Estimated by a model fitted to DFT

Formula	Space group	Case	Theory	Migration barrier [eV]
CdTe	F-43m	F migration by the interstitial mechanism, zinc-blende, charge -1	surrogate r²SCAN	0.92
WS2	P63/mmc	Si migration by the interstitial mechanism, bulk 2H, charge -2	estimated HSE06	1.24
scandia	Ia-3, cubic	interstitial Fe (Fe_{i}) diffusion, bixbyite, q = 0	ML-predicted HSE06	0.88
silicon carbide	P63mc, hexagonal	interstitial Mg (Mg_{i}) diffusion, 4H, q = +2	surrogate r²SCAN	2.46
zirconium dioxide	P42/nmc, tetragonal	interstitial Ru (Ru_{i}) diffusion, tetragonal, q = 0	estimated r²SCAN	1.8
zinc telluride	F-43m, cubic	interstitial W (W_{i}) diffusion, zinc-blende, q = +2	ML-r²SCAN	1.19
gallium nitride	P63mc, hexagonal	interstitial Zr (Zr_{i}) diffusion, wurtzite, q = +4	ML-predicted HSE06	1.78
TiO2	P42/mnm	P migration by the interstitial mechanism, rutile, charge +3	ML-r²SCAN	1.41